* TiAl(101)–W$_2$C(101) interface: ML-r2SCAN+rVV10 (remark: this method failed a lab check) work of separation W$_{sep}$ 4.2 J m-2
* film of orthorhombic Cu$_3$Al(021) on orthorhombic ScAlN$_2$(100) [wurtzite (11-20)]: ML-r2SCAN+rVV10 (remark: this method failed a lab check) work of separation W$_{sep}$ 2.0 J m-2
* CaSnO3/AgTa0.5Nb0.5O3 on NdGaO3(001): an ML model of a dielectric-dependent hybrid + spin-orbit coupling (remark: this method failed a lab check) conduction band offset of the second layer with respect to the first layer -1.2 eV
* SnZnAg$_2$Te$_3$Se in #8, (30$\bar{1}$)-oriented surface: ML-r²SCAN r²SCAN adsorption energy of H 0.2 eV
* Mn$_3$Te$_2$Se in #35: ML-HSE06 predicted VBM–CBM gap 2.4 eV
* Sr$_4$LiAsTe$_2$O in #194, $\mathrm{v_{O}}^{0}$ center, O-rich: ML-r2SCAN+rVV10 energy of formation 6.6 eV
* SnAgLa in #186: ML-r²SCAN bulk elastic modulus 66 GPa
* glassy HfZrLaO$_x$N$_y$ (Hf:Zr:La = 85:12:3, O:N = 16:84): ML-r²SCAN (remark: a learned potential made the glass) static relative permittivity 27
* PbCs$_6$S$_4$ in #186: ML-r²SCAN ion-clamped dielectric constant (r²SCAN) 3.8
* BiBa$_4$Te$_3$ in #65: ML-r²SCAN predicted VBM–CBM gap 0.0 eV
* Nb$_2$Ba$_2$O$_7$ in #12, $\mathrm{v_{O}}$ center: ML-r2SCAN with HSE06 band edges (remark: further charges may be stable) (0/+1) level relative to the valence band maximum 3.8 eV
* CeLa$_3$O$_4$F$_4$ in #25: ML-r2SCAN+U CBM effective mass 7 m_0
* silicon arsenide (SiAs) in #12, $\mathrm{C_{As}}$ center: ML-r2SCAN+rVV10 with HSE06 band edges (remark: further charges may be stable) (-1/0) level relative to the valence band maximum 0.3 eV
* Mn$_4$H$_{22}$Br$_9$N$_7$ in #1, $\mathrm{N_{i}}$ center: ML-HSE06 (remark: further charges may be stable) (-1/0) level relative to the valence band maximum 1.5 eV
* Ga$_2$AsSb(001) with a Hf$_2$Ni overlayer: ML-r²SCAN specific interfacial energy 0.0 J m-2
* glassy Zr$_{0.57}$Ti$_{0.35}$P$_{0.08}$O$_{2.04}$: ML-r2SCAN+rVV10 (remark: a learned potential made the glass) E$_{form}$ -3.4 eV per atom
* Sr2RaAuN in P4/mmm: ML-r2SCAN+rVV10 shear modulus G 23 GPa
* β-Ga$_2$O$_3$(100) with a Ni$_4$B$_3$ overlayer: ML-r2SCAN with HSE06 band edges (remark: this method failed a lab check) E$_c$ − E$_F$ at the interface 0.3 eV
* ordered Na$_{2.5}$Li$_{1.5}$TiS$_4$ in #15, $\mathrm{v_{S}}^{0}$ center, S-rich: ML-r2SCAN+rVV10 energy of formation 4.1 eV
* CuPdMgSi in #216, (110)-oriented surface: ML-r²SCAN r²SCAN adsorption energy of O -0.9 eV
* glassy La$_{0.84}$Nb$_{0.09}$Al$_{0.07}$O$_{1.59}$: ML-r2SCAN+rVV10 (remark: a learned potential made the glass) mass density (ρ) 6.0 g/cm^3
* NiPd2Pt7 in I4mm: ML-HSE06 predicted VBM–CBM gap 0.0 eV
* Mg4SnAs2Se3 in Ama2: ML-r²SCAN predicted VBM–CBM gap 1.2 eV
* In$_x$Ga$_{1-x}$As (x = 0.8125)/Si$_{1-x}$Ge$_x$ (x = 0.78125) heterojunction on GaAs(110): ML-HSE06 + spin-orbit coupling (remark: this method failed a lab check) conduction band offset of the second layer with respect to the first layer 0.4 eV